Task: estimate the ML-r2SCAN result for Mg₅SeS₄ (C2/m).
Answer: vibrational contribution to the free energy at 50 K 39.8 meV per atom

Q: What does ML-r2SCAN give for Ca2Gd2Si2O (I4/mmm)?
A: The product of resistivity and electron mean free path along the most favourable axis is 105 ×10⁻¹⁶ Ω m².

Q: What does ML-r2SCAN give for Mn₅SiSnRu₆ (Pc)?
A: The single-crystal elastic constant C12 is 122 GPa.

Task: estimate the ML-r2SCAN result for Y(CO₂)F (Cmcm) (temperature: 300 K).
Answer: lattice thermal conductivity κ_L for 100 nm grains 3.81 W/m·K

Q: What does ML-r2SCAN give for Mg₅AuPd₆ (Ibam)?
A: The plasmonic quality factor −ε_1/ε_2 at 633 nm is 0.72.

Q: What does ML-r2SCAN give for Fr₂RbBiF₆ (Fm3̄m)?
A: The ΔE(VB1–VB2) is 2.097 eV.

Q: What does ML-r2SCAN+rVV10 and r2SCAN give for NH₄VO₃ (Pbcm)?
A: The ν of the strongest IR band is 3085 1/cm.

Task: estimate the ML-HSE06 result for HgBeS₂ (I4̄2d).
Answer: Δn 0.136